Surrogate-model predictions

At the ML-estimated r²SCAN+rVV10 level, P63/mmc Mo2GaC(10-12) on Pm-3m YZn(110) shows an interfacial work of separation of 3.1 J/m².
At the ML-estimated r²SCAN+rVV10 level, TiN(001) on LaGaO3(120) (orthorhombic perovskite structure) (remark: this method failed a lab check: a work of adhesion's change between two substrates) shows an interfacial work of separation of 1.2 J/m².
According to ML-estimated r²SCAN+rVV10, a film of Cmcm Fe₃Al₂Si₄ (021) on Im3̄m Fe (110) has an interfacial work of separation of 4.3 J/m².
According to ML-estimated r²SCAN+rVV10, R-3m CuInO2(01-12) on P-3m1 CaMg2As2(10-11) has an interfacial work of separation of 0.9 J/m².
According to ML-estimated r²SCAN+rVV10, a film of Fm3̄m La (110) on Pnma Nb₂C (100) has an interfacial work of separation of 3.1 J/m².
According to ML-estimated r²SCAN+rVV10, a film of Fm3̄m Au (100) on P4/mmm PdHg (101) has an interfacial work of separation of 2.3 J/m².
According to ML-estimated r²SCAN+rVV10, a film of P4₂/mnm MgF₂ (110) on Pnnm PtO₂ (010) has an interfacial work of separation of 0.5 J/m².
At the ML-estimated r²SCAN+rVV10 level, a film of F4̄3m AlAs (100) on P6₃/mmc CuScO₂ (112̄2) shows an interfacial work of separation of 2.6 J/m².
According to ML-estimated r²SCAN+rVV10, Cmce Ga(001) on Cmc21 Bi2SiO5(100) (remark: this method failed a lab check: work of separation) has an interfacial work of separation of 0.9 J/m².
According to ML-estimated r²SCAN+rVV10, a film of Pm3̄m PdCu₃ (110) on Pm3̄n Nb₃Pt (110) has an interfacial work of separation of 4.7 J/m².
According to ML-estimated r²SCAN+rVV10, a film of P3̄m1 HfTe₂ (0001) on I4/mmm WSi₂ (001) has an interfacial work of separation of 0.7 J/m².
According to ML-estimated r²SCAN+rVV10, a film of P6₃/mcm Ti₅Si₃ (101̄1) on Fm3̄m K₂Pt (110) (remark: this method failed a lab check: work of separation) has an interfacial work of separation of 1.7 J/m².
According to ML-estimated r²SCAN+rVV10, P3121 IrGe4(10-11) on Fm-3m La(111) has an interfacial work of separation of 2.8 J/m².
According to ML-estimated r²SCAN+rVV10, Ta-ended Ta₂N (0001) (ε-Fe2N structure) with an Al₃Sc (111) overlayer (remark: this method has passed no lab check, and failed one on pairs that react) has an interfacial work of separation of 4.5 J/m².
According to ML-estimated r²SCAN+rVV10, R-3m KLaTe2(01-12) on I-42d CuGaS2(101) has an interfacial work of separation of 0.7 J/m².
At the ML-estimated r²SCAN+rVV10 level, a film of Pm3̄m MgAg (110) on C2/c SrGa₄O₇ (001) (remark: this method failed a lab check: work of separation) shows an interfacial work of separation of 1.7 J/m².